Q: What does ML-DFT-r2SCAN give for tetragonal ordered HgTe$_{0.5}$Se$_{0.5}$(102) in I$\bar{4}$2d?
A: The work function is 5.05 eV.